These calculated values have been blurred a little, so none is exact

When the Mn–vacancy complex (Mn_Ga–V_N) in hexagonal GaN is calculated with approximate DFT-HSE06, the binding energy (neutral pair from neutral constituents, isolated defects minus complex) is 3.01 eV.
When the Sc–C complex (Sc_Si–C_i) in 4H-SiC is calculated with approximate DFT-HSE06, the binding energy (Sc_Si^{-} + C_i^{-} ⇌ (Sc_Si–C_i)^{2-}, isolated defects minus complex) is 0.42 eV.